Machine-learning estimates, not calculations

ML-estimated r2SCAN+rVV10 predicts that the Mo₃Al₂C(110)/TiAl₃(001) interface has an ideal work of separation (W_sep) of 3.67 J/m².